| formula | symmetry | method | estimated band-gap energy [eV] |
|---|---|---|---|
| Ti2Pd3Se | Pm | ML-HSE06 hybrid DFT | 0.00 |